Rough figures, taken from calculations and perturbed at random.

Within the approximate r2SCAN approximation, the metastable transition level (6+/5+) above Ev for Ti_Hf-C_O in m-HfO2 (remark: C_O–Ti_Hf(+6) may not be converged) takes the value 2.5 eV.
With approximate r2SCAN, the metastable acceptor ionization energy (0/-) for O_i-Ti_In in c-In2O3 is 1.18 eV.
For the metastable triple donor level (3+/2+) above Ev of Ti on Ga's site next to a vacancy of O in beta-Ga2O3 (C2/m), approximate HSE06 yields about 2.75 eV.
Turning to Va_La in A-type La2O3, the approximate r2SCAN metastable triple acceptor level (2-/3-) above Ev amounts to 0.3 eV.
Approximate r2SCAN predicts the metastable double acceptor level (-/2-) above Ev for Mg_Hf-F_O in o-HfO2 (Pca2_1) to be about 5.5 eV.
Within the approximate HSE06 approximation, the metastable double donor level (2+/+) above Ev for La_Sr-Al_Ti in tetragonal TiSrO3 (remark: sensitive to the host's soft mode; the perfect host can distort, which the reference lacks) takes the value 0.40 eV.
We consider Va_P-Te_P in zinc blende GaP (remark: Te_P–v_P can rearrange into a lower defect), for which the approximate r2SCAN metastable double donor level (2+/+) above Ev is 0.06 eV.
Estimated metastable double acceptor level (-/2-) above Ev for H_i-In_Hf in baddeleyite-type HfO2 (approximate HSE06): about 2.74 eV.
The entry for F_O-F_O in α-quartz SiO2 records the approximate HSE06 metastable double donor level (2+/+) above Ev as about 4.84 eV.
This section concerns H_i-Ge_La in hexagonal La2O3, whose metastable double donor level (2+/+) above Ev in approximate HSE06 is about 3.67 eV.
For the metastable donor level (+/0) above Ev of W_Hf-Sr_Hf in ordered Hf0.5Zr0.5O2 (Pc, compositionally ordered alloy), approximate r2SCAN yields about 0.50 eV.
Our approximate HSE06 estimate of the metastable triple donor level (3+/2+) above Ev for Sn on Ga's site next to a vacancy of O in InGaZnO4 (P2/m, an ordered alloy) is about 1.26 eV.
The predicted metastable donor level (+/0) above Ev for Be_i-P_N in wurtzite GaN (P6_3mc) (remark: the host may rearrange around P_N–Be_i(0)), using approximate r2SCAN, is about 2.2 eV.
The value we adopt for the approximate r2SCAN metastable acceptor ionization energy (0/-) of C on O's site next to Li on Ga's site in beta-Ga2O3 (C2/m) (remark: C_O–Li_Ga(0) has rearranged away from the named sites; C_O–Li_Ga(-1) has rearranged away from the named sites) is about 2.3 eV.
The approximate r2SCAN result for the metastable double acceptor level (-/2-) above Ev of Ge on Si's site next to Ti on Si's site in beta-Si3N4 (P63/m) is 4.44 eV.
The short answer is that the approximate HSE06 metastable double acceptor level (-/2-) above Ev for H_i-Al_Si in α-quartz SiO2 (P3_221) (remark: Al_Si–H_i(-2) is lower with its parts further apart) is about 5.87 eV.
The approximate HSE06 metastable donor level (+/0) above Ev for Cd on In's site next to Cd on In's site in zinc-blende InP (F-43m) (remark: the host may rearrange around Cd_In–Cd_In(+1); the host may rearrange around Cd_In–Cd_In(0)) is about -0.44 eV.
The approximate HSE06 number for the metastable double acceptor level (-/2-) above Ev of F_i-F_i in ZnGaInO4 (P2/m, compositionally ordered alloy) is 1.8 eV.
